Learned estimates of DFT results for possibly hypothetical materials.

(103)-oriented orthorhombic Sc3PS2 surface (#71) | ML-DFT (r2SCAN) | surface energy per unit area: 0.72 J m⁻²
(001)-oriented tetragonal Cu5V surface (#123) | ML-DFT (r2SCAN) | surface energy per unit area: 1.66 J m⁻²
(0001)-oriented rhombohedral Al4Li3AsS6 surface (#146) | ML-DFT (r2SCAN) | surface energy per unit area: 0.68 J m⁻²
(231)-oriented triclinic N7H12 surface (#2) | ML-r2SCAN+rVV10 | surface energy per unit area: 0.27 J m⁻²